Approximate values from a learned model for possibly hypothetical materials:

Within ML-r2SCAN with hybrid band edges, amorphous FeTaO4 on GaN (remark: a learned potential made the glass; this method failed a lab check) is found to have a conduction band offset (barrier for electrons) of 1.29 eV.
a Si₀.₈Sr₀.₂O₁.₈/4H-SiC gate stack was studied in ML-r2SCAN with hybrid band edges (remark: a learned potential made the glass; this method failed a lab check), where its conduction band offset (barrier for electrons) equals 2.42 eV.
an Y₀.₈Ga₀.₂O₁.₅/4H-SiC gate stack was studied in ML-r2SCAN with hybrid band edges (remark: a learned potential made the glass; this method failed a lab check), where its conduction band offset (barrier for electrons) equals -0.09 eV.
a Mg₂Tm₂O₅/GaN gate stack was studied in ML-r2SCAN with hybrid band edges (remark: a learned potential made the glass; this method failed a lab check; 4f levels left out), where its conduction band offset (barrier for electrons) equals 1.18 eV.
Within ML-r2SCAN with hybrid band edges, amorphous Al0.7Ga0.3O1.5 on monolayer MoS2 (remark: a learned potential made the glass; this method failed a lab check) is found to have a conduction band offset (barrier for electrons) of 1.40 eV.
Within ML-r2SCAN with hybrid band edges, amorphous La2Sr2O5 on Si (remark: a learned potential made the glass; this method failed a lab check) is found to have a conduction band offset (barrier for electrons) of 1.22 eV.
Within ML-r2SCAN with hybrid band edges, a Hf₀.₅Sc₀.₅O₁.₂₇N₀.₃₂/4H-SiC gate stack (remark: a learned potential made the glass; this method failed a lab check) is found to have a conduction band offset (barrier for electrons) of 0.28 eV.
Within ML-r2SCAN with hybrid band edges, an Y₀.₆Ga₀.₄O₁.₅/SiGe gate stack (remark: a learned potential made the glass; this method failed a lab check) is found to have a conduction band offset (barrier for electrons) of 1.34 eV.
a La₀.₆W₀.₄O₁.₂₄N₀.₃₁/4H-SiC gate stack was studied in ML-r2SCAN with hybrid band edges (remark: a learned potential made the glass; this method failed a lab check), where its conduction band offset (barrier for electrons) equals -0.01 eV.
an Y₀.₅Zn₀.₅O₀.₇₆N₀.₃₃/ML WSe₂ gate stack was studied in ML-r2SCAN with hybrid band edges (remark: a learned potential made the glass; this method failed a lab check), where its conduction band offset (barrier for electrons) equals 1.36 eV.
Within ML-r2SCAN with hybrid band edges, a Sr₀.₈Nb₀.₂O₁.₃/GaN gate stack (remark: a learned potential made the glass; this method failed a lab check) is found to have a conduction band offset (barrier for electrons) of 1.41 eV.
Within ML-r2SCAN with hybrid band edges, a Tm₀.₆Ga₀.₄O₁.₅/Si gate stack (remark: a learned potential made the glass; this method failed a lab check; 4f levels left out) is found to have a conduction band offset (barrier for electrons) of 0.94 eV.
Within ML-r2SCAN with hybrid band edges, amorphous Al0.8P0.2O1.7 on AlGaAs2 (remark: a learned potential made the glass; this method failed a lab check) is found to have a conduction band offset (barrier for electrons) of 1.94 eV.
a Sr₀.₇Si₀.₃O₁.₁₁N₀.₁₂/InP gate stack was studied in ML-r2SCAN with hybrid band edges (remark: a learned potential made the glass; this method failed a lab check), where its conduction band offset (barrier for electrons) equals 2.26 eV.
a Sc₀.₇Ge₀.₃O₁.₆₅/GaN gate stack was studied in ML-r2SCAN with hybrid band edges (remark: a learned potential made the glass; this method failed a lab check), where its conduction band offset (barrier for electrons) equals 1.74 eV.
an AlO₁.₀₉P₀.₂₇/ML WS₂ gate stack was studied in ML-r2SCAN with hybrid band edges (remark: a learned potential made the glass; this method failed a lab check), where its conduction band offset (barrier for electrons) equals 1.75 eV.
Within ML-r2SCAN with hybrid band edges, a Ga₂O₃/GaP gate stack (remark: a learned potential made the glass; this method failed a lab check) is found to have a conduction band offset (barrier for electrons) of -0.52 eV.
a DySmO₃/GaN gate stack was studied in ML-r2SCAN with hybrid band edges (remark: a learned potential made the glass; this method failed a lab check; 4f levels left out), where its conduction band offset (barrier for electrons) equals 1.24 eV.
amorphous Nb0.5Ti0.5O1.37As0.59 on GaN was studied in ML-r2SCAN with hybrid band edges (remark: a learned potential made the glass; this method failed a lab check), where its conduction band offset (barrier for electrons) equals 0.48 eV.
a BeO₁.₀₉As₀.₂₇/GaN gate stack was studied in ML-r2SCAN with hybrid band edges (remark: a learned potential made the glass; this method failed a lab check), where its conduction band offset (barrier for electrons) equals 2.18 eV.
a Be₀.₇La₀.₃O₁.₁₅/AlGaAs₂ gate stack was studied in ML-r2SCAN with hybrid band edges (remark: a learned potential made the glass; this method failed a lab check), where its conduction band offset (barrier for electrons) equals 1.84 eV.
Within ML-r2SCAN with hybrid band edges, a Ho₀.₅Ba₀.₅O₁.₀₇N₀.₁₂/GaN gate stack (remark: a learned potential made the glass; this method failed a lab check; 4f levels left out) is found to have a conduction band offset (barrier for electrons) of 0.89 eV.
a Ta₀.₆Pr₀.₄O₂.₁/Ge₇Sn gate stack was studied in ML-r2SCAN with hybrid band edges (remark: a learned potential made the glass; this method failed a lab check; 4f levels left out), where its conduction band offset (barrier for electrons) equals 2.67 eV.
Within ML-r2SCAN with hybrid band edges, amorphous Dy0.6Lu0.4O1.5 on GaN (remark: a learned potential made the glass; this method failed a lab check; 4f levels left out) is found to have a conduction band offset (barrier for electrons) of 1.28 eV.
amorphous Ge0.6Hf0.4O1.22N0.52 on GaN was studied in ML-r2SCAN with hybrid band edges (remark: a learned potential made the glass; this method failed a lab check), where its conduction band offset (barrier for electrons) equals 1.13 eV.
an YTaO₄/GaN gate stack was studied in ML-r2SCAN with hybrid band edges (remark: a learned potential made the glass; this method failed a lab check), where its conduction band offset (barrier for electrons) equals 1.56 eV.
Within ML-r2SCAN with hybrid band edges, a GeO₂/ML MoS₂ gate stack (remark: a learned potential made the glass; this method failed a lab check) is found to have a conduction band offset (barrier for electrons) of 0.81 eV.
an Al₀.₇P₀.₃O₁.₈/4H-SiC gate stack was studied in ML-r2SCAN with hybrid band edges (remark: a learned potential made the glass; this method failed a lab check), where its conduction band offset (barrier for electrons) equals 2.14 eV.
a Hg₀.₆Nb₀.₄O₁.₆/GaN gate stack was studied in ML-r2SCAN with hybrid band edges (remark: a learned potential made the glass; this method failed a lab check), where its conduction band offset (barrier for electrons) equals 0.08 eV.
a ZnS/Si gate stack was studied in ML-r2SCAN with hybrid band edges (remark: a learned potential made the glass; this method failed a lab check), where its conduction band offset (barrier for electrons) equals 1.05 eV.
a Ho₀.₆Ga₀.₄O₁.₅/ML WS₂ gate stack was studied in ML-r2SCAN with hybrid band edges (remark: a learned potential made the glass; this method failed a lab check; 4f levels left out), where its conduction band offset (barrier for electrons) equals 2.02 eV.
Within ML-r2SCAN with hybrid band edges, amorphous La0.8N0.2O1.7 on InGaAs2 (remark: a learned potential made the glass; this method failed a lab check) is found to have a conduction band offset (barrier for electrons) of 2.56 eV.